Estimates, from a fitted model

# ML-estimated band gap [electron volts]; ML-estimated volume per atom V₀ [Å³]
Be₀.₄TeN₀.₆ 1.03 20
Ga₀.₁Al₀.₉O₂ 6.33 9.4
FeCuSe1.94S0.06 0.19 21
Ba₃Ta₂Ni₀.₄Ca₀.₆O₉ 3.81 14.3
B₂CdO₃F₂ 5.78 10.0
GeSc₆Se₁₄Sr₃ 1.57 24
CeMg₃As₃ 0.80 24
Rb4CuSb2F12 2.51 17.7
NaInGeSe₄ 2.33 28
La₀.₈₆N₀.₆₆O₂.₂₈Ti₁.₁₄ 1.49 12.4
Ce7BSn3S18 1.84 23
Lu0.1Er0.9VO4 3.73 13.1
Sr₃ZnSb₂O₉ 4.16 12.9
Na₂Se₃ 1.56 25
CoC2(SO)2 (C2/m) 2.82 16.5
GaSe₀.₀₆Te₀.₉₄ 1.60 30